Machine-learning estimates for possibly hypothetical materials (not simulated directly).

Q: What does ML-r2SCAN give for the AuLaTe2O8(0 2 1) surface in P-1, #2?
A: The IP is 6.31 eV.

Q: What does ML-r2SCAN give for the TiNiO3(3-2-12) surface in R-3, #148?
A: The IP is 6.32 eV.

Q: What does ML-r²SCAN+rVV10 give for the ThTl2S3(0 0 1) surface in P21/m, #11?
A: The IP is 4.98 eV.

Q: What does ML-r2SCAN give for the (110) surface of GdNbSiN4 in Pna21?
A: The IP is 4.67 eV.